{"formula": "(1 1 0) cubic ordered W₀.₅Mo₀.₅ surface", "sg": "Fd3̄m", "xc": "ML-r2SCAN meta-GGA", "E_vac − EF [eV]": 4.71}
{"formula": "La5Sc4Ge4", "sg": "I4/m", "xc": "ML-r2SCAN meta-GGA", "estimated bandgap energy [eV]": 0.00}
{"formula": "monoclinic Ga₈PtO₂", "sg": "C2/m", "xc": "ML-r²SCAN+rVV10", "bulk modulus B [GPa]": 75}
{"formula": "triclinic V₂W₂O₁₁", "sg": "P1̄", "xc": "ML-r2SCAN meta-GGA", "remark": "without LO-TO splitting", "highest Γ-point phonon frequency [cm⁻¹]": 1070}
{"formula": "BaZnGa2Sn", "sg": "Imm2", "xc": "ML-r2SCAN meta-GGA", "formation energy from the elements [eV atom⁻¹]": -0.44}
{"formula": "ZnO(101̄0)–Ta₃Au interface", "xc": "ML-r²SCAN with HSE06 band edges", "remark": "this method failed a lab check", "n-SBH [eV]": -0.22}
{"formula": "orthorhombic BeAl₇Zn₇GaTe₂₀", "sg": "Pmc2₁", "case": "Teᵢ center, growth conditions giving the lowest defect formation energy", "xc": "ML-r²SCAN+rVV10 with HSE06 band edges", "remark": "further charges may be stable", "E_form (EF at midgap) [eV]": 1.92}
{"formula": "V2Rh5Pt5", "sg": "C2/m", "case": "(131) surface", "xc": "ML-r2SCAN meta-GGA", "surface energy [J/m^2]": 2.12}
{"formula": "V4O8", "sg": "C2/c", "case": "(11-1) surface", "xc": "ML-r²SCAN+rVV10", "valence band maximum below the vacuum level [eV]": 5.83}
{"formula": "ζ-Fe2N-type V₂C(110)/CoAl(110) interface", "xc": "ML-r²SCAN+rVV10", "remark": "this method failed a lab check", "interfacial cleavage energy [J/m^2]": 3.84}
{"formula": "(0001) trigonal Ca₂Pd₁₂As₇ surface", "sg": "P3̄", "xc": "ML-r2SCAN meta-GGA", "E_vac − EF [eV]": 3.99}
{"formula": "Pd", "sg": "Fm-3m", "case": "dilute Sb solute", "xc": "ML-r2SCAN meta-GGA", "heat of solution ΔH_sol from the pure element [eV]": -1.73}
{"formula": "monolayer SnS on a CuZn(110) electrode", "xc": "ML-r²SCAN+rVV10 with HSE06 band edges", "remark": "this method failed a lab check", "n-SBH [eV]": 0.97}
{"formula": "crystalline HfW on top of a-Al₂O₃, interfacial oxygen 4.5 nm⁻²", "xc": "ML-r2SCAN meta-GGA", "remark": "a learned potential made the glass; this method failed a lab check", "eWF [eV]": 3.91}
{"formula": "Zn2Be3S5", "sg": "Cmc21", "xc": "ML-r2SCAN meta-GGA", "ε∞ (r2SCAN)": 5.13}
{"formula": "Nb5N4", "sg": "Pmn21", "case": "(110) surface", "xc": "an ML model of the study of adsorption in HSE06+D4 (starting from r²SCAN's structures)", "Cl adsorption energy (HSE06+D4) [eV]": -2.78}
{"formula": "bilayer Pb5S2I6", "xc": "ML-r²SCAN+rVV10", "remark": "this method failed a lab check", "reversible work of separation per unit interface area [J/m^2]": 0.220}
{"formula": "orthorhombic La₃TcO₇", "sg": "Amm2", "xc": "ML-r2SCAN meta-GGA", "shear modulus μ [GPa]": 54}
{"formula": "tetragonal Rh₂Al₂Bi", "sg": "I4/mmm", "xc": "ML-r²SCAN+rVV10", "shear modulus μ [GPa]": 40.4}
{"formula": "cubic cadmium aluminum oxide (CdAl₂O₄)", "sg": "Fd3̄m", "case": "at a temperature of 300 K", "xc": "ML-r²SCAN+U", "lattice contribution to thermal conductivity in the isotopically pure limit [W m-1 K-1]": 13.0}
{"formula": "MgMn3O7", "sg": "R-3", "xc": "ML-r²SCAN+U", "estimated bandgap energy [eV]": 2.33}
{"formula": "non-crystalline (Ta₂O₅)₀.₈₅₂(SrO)₀.₀₉₃(SiO₂)₀.₀₅₆", "xc": "ML-r²SCAN+rVV10", "remark": "a learned potential made the glass", "mass per unit volume [g/cm^3]": 7.24}
{"formula": "Fm-3m LiBr(100) on P21 AsS2(100)", "xc": "ML-r²SCAN+rVV10 with HSE06 band edges", "valence band step from the substrate to the film [eV]": -0.98}
{"formula": "triclinic MgGa₆WO₁₂", "sg": "P1̄", "xc": "ML-r²SCAN+U", "bulk modulus B [GPa]": 183}